Machine-learning estimates for possibly hypothetical materials (not calculations).

With ML-r2SCAN with spin–orbit coupling, we obtain for NaVO3 (space group P21/c) a conduction-band spin splitting Δ<sub>c</sub> of 0.0 meV.